Ag$_{47}$S$_{24}$Tl (11$\bar{1}$) surface [P2/m] by ML-r2SCAN+rVV10 => ionisation energy 5.39 eV
Al$_3$LaY [Cmcm], Al vacancy ($\mathrm{V_{Al}}$) diffusion, path: the easiest by ML-r2SCAN on a learned potential's paths => migration barrier E$_m$ 0.71 eV